Estimates, from a fitted model

# ML-estimated bulk modulus [GPa]; ML-estimated enthalpy of formation [eV/atom]; ML-estimated atomic volume [Å³]; ML-estimated linear thermal expansion coefficient [10⁻⁶ K⁻¹]
Hg0.92Mn0.08S 48.9, -0.30, 24.1, 11.3
Sr0.5Sb0.5O2 [P4_2/mnm, No. 136] 123, -2.3, 14.01, 8.6
RuSi2Sr 91, -0.60, 19.84, 11.2
Mg2Si0.935O4.408F1.7H0.3 112, -2.9, 10.46, 10.3
Li2Al2CuF10 63, -3.3, 10.39, 14.7
CaFe2Ge2 84, -0.36, 17.15, 16.1
LuYb12 18.2, -0.05, 39.9, 23.9
CaPd2Sn 94, -0.8, 18.92, 17.8
YN2 160, -1.1, 12.13, 10.1
LaAl0.2Pt4.8 [P6/mmm, No. 191] 190, -0.68, 18.16, 8.8
Rb4Ca3Cl10 22.8, -2.6, 31.2, 29.9
Zr5Na5Ta3O20 123, -3.2, 12.66, 9.0
LiSc0.99Cr0.01CO4 91, -2.7, 10.68, 11.6
LaMn2GeN 105, -0.8, 16.15, 14.2
Y0.44Tm0.56 [P6_3/mmc, No. 194] 43.2, -0.09, 31.3, 10.7
Ta0.94Nb0.06C0.994 345, -0.74, 10.99, 7.0